InGaP2 covered by Dy0.8Si0.2O1.6 / ML-r²SCAN with hybrid band edges (remark: a learned potential made the glass; this method failed a lab check; 4f levels left out) / electron barrier 2.1 eV
In2AsP covered by HfO1.71N0.19 / ML-r²SCAN with hybrid band edges (remark: a learned potential made the glass; this method failed a lab check) / electron barrier 2.8 eV
4H-SiC covered by Be0.9Ho0.1O0.64N0.27 / ML-r²SCAN with hybrid band edges (remark: a learned potential made the glass; this method failed a lab check; 4f levels left out) / electron barrier 1.3 eV
InP covered by Si0.7Nb0.3O2.15 / ML-r²SCAN with hybrid band edges (remark: a learned potential made the glass; this method failed a lab check) / electron barrier 2.3 eV
GaN covered by Zr0.6Sr0.4O1.6 / ML-r²SCAN with hybrid band edges (remark: a learned potential made the glass; this method failed a lab check) / electron barrier 1.8 eV
amorphous Sc2B3 on Ga2AsP / ML-r²SCAN with hybrid band edges (remark: a learned potential made the glass; this method failed a lab check) / electron barrier 0.8 eV
1L-WSe2 covered by Nd2O3 / ML-r²SCAN with hybrid band edges (remark: a learned potential made the glass; this method failed a lab check; 4f levels left out) / electron barrier 2.7 eV
GaN covered by Ga0.8Ho0.2O1.5 / ML-r²SCAN with hybrid band edges (remark: a learned potential made the glass; this method failed a lab check; 4f levels left out) / electron barrier 0.6 eV
InAlAs2 covered by TiHfO4 / ML-r²SCAN with hybrid band edges (remark: a learned potential made the glass; this method failed a lab check) / electron barrier 0.9 eV
1L-WSe2 covered by P0.8Zr0.2O2.4 / ML-r²SCAN with hybrid band edges (remark: a learned potential made the glass; this method failed a lab check) / electron barrier 1.6 eV
1L-MoS2 covered by Hf2Nb2O9 / ML-r²SCAN with hybrid band edges (remark: a learned potential made the glass; this method failed a lab check) / electron barrier 1.0 eV
1L-MoTe2 covered by AlTaO4 / ML-r²SCAN with hybrid band edges (remark: a learned potential made the glass; this method failed a lab check) / electron barrier 0.9 eV
4H-SiC covered by Si0.8Sc0.2O1.9 / ML-r²SCAN with hybrid band edges (remark: a learned potential made the glass; this method failed a lab check) / electron barrier 2.7 eV
1L-MoS2 covered by Hf0.9Zr0.1O2 / ML-r²SCAN with hybrid band edges (remark: a learned potential made the glass; this method failed a lab check) / electron barrier 2.3 eV
4H-SiC covered by Zr0.6Ba0.4O1.8 / ML-r²SCAN with hybrid band edges (remark: a learned potential made the glass; this method failed a lab check) / electron barrier 0.4 eV
GaN covered by Y0.9Zn0.1O1.45 / ML-r²SCAN with hybrid band edges (remark: a learned potential made the glass; this method failed a lab check) / electron barrier 1.2 eV
amorphous Nb0.8Sn0.2O2.4 on monolayer WSe2 / ML-r²SCAN with hybrid band edges (remark: a learned potential made the glass; this method failed a lab check) / electron barrier -0.5 eV
GaN covered by Ti0.8Al0.2O1.9 / ML-r²SCAN with hybrid band edges (remark: a learned potential made the glass; this method failed a lab check) / electron barrier 0.8 eV
amorphous Si0.6Er0.4O1.8 on InAs / ML-r²SCAN with hybrid band edges (remark: a learned potential made the glass; this method failed a lab check; 4f levels left out) / electron barrier 4.3 eV
1L-MoSe2 covered by Zr0.8Al0.2O1.9 / ML-r²SCAN with hybrid band edges (remark: a learned potential made the glass; this method failed a lab check) / electron barrier 1.5 eV
Ge covered by LaTaO4 / ML-r²SCAN with hybrid band edges (remark: a learned potential made the glass; this method failed a lab check) / electron barrier 2.5 eV
4H-SiC covered by LuYO3 / ML-r²SCAN with hybrid band edges (remark: a learned potential made the glass; this method failed a lab check) / electron barrier -0.1 eV
1L-WSe2 covered by Nb0.9Hf0.1O2.45 / ML-r²SCAN with hybrid band edges (remark: a learned potential made the glass; this method failed a lab check) / electron barrier -0.4 eV
1L-MoS2 covered by Al0.8Zn0.2O1.4 / ML-r²SCAN with hybrid band edges (remark: a learned potential made the glass; this method failed a lab check) / electron barrier 1.9 eV
GaN covered by Ta0.6La0.4O2.1 / ML-r²SCAN with hybrid band edges (remark: a learned potential made the glass; this method failed a lab check) / electron barrier 1.7 eV
4H-SiC covered by TmO1.09N0.27 / ML-r²SCAN with hybrid band edges (remark: a learned potential made the glass; this method failed a lab check; 4f levels left out) / electron barrier -0.2 eV
GaAs covered by Sc0.6Ga0.4O1.5 / ML-r²SCAN with hybrid band edges (remark: a learned potential made the glass; this method failed a lab check) / electron barrier 1.4 eV
amorphous Ho0.9Sr0.1O1.45 on GaN / ML-r²SCAN with hybrid band edges (remark: a learned potential made the glass; this method failed a lab check; 4f levels left out) / electron barrier 1.4 eV
GaP covered by TiO2 / ML-r²SCAN with hybrid band edges (remark: a learned potential made the glass; this method failed a lab check) / electron barrier 0.0 eV
SiGe covered by Al0.9Ga0.1O1.5 / ML-r²SCAN with hybrid band edges (remark: a learned potential made the glass; this method failed a lab check) / electron barrier 1.7 eV
Si covered by Nb2Mg2O7 / ML-r²SCAN with hybrid band edges (remark: a learned potential made the glass; this method failed a lab check) / electron barrier 0.7 eV
Si3Ge covered by P2Si2O9 / ML-r²SCAN with hybrid band edges (remark: a learned potential made the glass; this method failed a lab check) / electron barrier 3.7 eV